Estimates, from a fitted model

For each compound: ML-estimated forbidden gap [electron volts]; ML-estimated modulus of elasticity [gigapascals]; ML-estimated microhardness [HV]; ML-estimated formation enthalpy [eV/atom]; ML-estimated melting point [kelvin]
Sr0.94Ba0.06TiB2O6: 3.60 139 702 -3.06 1600
Y3ONSe2: 2.49 111 559 -2.58 2000
Na2S2Co: 1.86 43.3 185 -1.01 1100
Ni0.513Fe2.422Mg0.04O4: 2.01 187 860 -1.67 1700
Mg2Ge0.51Si0.49: 0.75 107 532 -0.31 1300
Tb0.5Eu0.5Os3S4: 0.78 129 538 -0.82 1800
Ba4Ti2PdO10: 2.23 129 661 -2.90 1800
Al0.46In0.54As0.75Sb0.25: 1.17 78 417 -0.36 1200
AuPb2CuSe4: 0.58 40.2 109 -0.28 890
Ba0.6Sr0.4Te: 3.24 47.8 129 -1.99 1800
Cs2ZnSi0.1Ge2.9Te8: 1.07 22.8 152 -0.48 830
Cd(ClO3)2 (P21, no. 4): 6.58 26.8 147 -0.39 520
Li7V0.2Ta0.8N4: 3.04 141 672 -0.90 1400
SrPdCl4O12: 2.64 26.2 169 -0.54 520
Cr0.05Co0.95I2O6 (P21, no. 4): 3.34 46.8 297 -0.61 780
Li0.28K0.72HoF4 (I41/a, no. 88): 10.61 68 196 -4.01 1200